Surrogate-model predictions

Calculations on a complex of an O vacancy and a Fe atom at an interstitial site in monoclinic HfO2 (space group P21/c) with ML-predicted HSE06 yield an association energy for v_O(+1) + Fe_i(+1) → v_O–Fe_i(+2) of 1 eV.